Estimates for ideal, clean interfaces

Compound, Method, Work of separation per unit area [J m⁻²]
tetragonal MgSiAs₂(101)/cubic CuI(100), ML-predicted r²SCAN+rVV10, 0.67